Estimated by a model fitted to DFT

We ran ML-HSE06 on the Cr_i defect with Cu at an interstitial site as its nearest neighbour in bixbyite In2O3 and found that its binding energy of the +1 complex is 0.56 eV.